However they are worded, all statements below give machine-learned estimates of the named method's results, not calculations or measurements. Some random noise has been added.

Question: For silicon containing an extra Au atom between lattice sites attached to a dopant-vacancy complex of composition Be4V, what is the interstitial detachment energy (cost of moving the added interstitial far from the cluster, all species neutral) in ML-HSE06? Answer: 4.2 eV.
The interface segregation energy (lowest-energy interface site minus semiconductor bulk site) obtained with ML-r2SCAN for an interstitial B atom at the boundary between Si(001) and a film of HfRu (remark: an idealized interface) is -3.2 eV.
The ML-HSE06 data give the neutral-state binding energy for the Ni_Zn substitutional defect next to S occupying one O site in wurtzite ZnO as 0.3 eV.
For a defect pair in Al2O3 (C2/m) with substitutional Sc on the Al site next to one Cr atom in an interstitial position, the neutral complex binding energy at the ML-HSE06 level of theory is about 0.69 eV.
With the ML-HSE06 functional, the attachment energy (one extra neutral interstitial joining a neutral cluster, positive if bound) for the complex formed when an extra Zr atom between lattice sites joins a dopant-vacancy complex of composition As3V in Si (Fd-3m) works out to 2.45 eV.
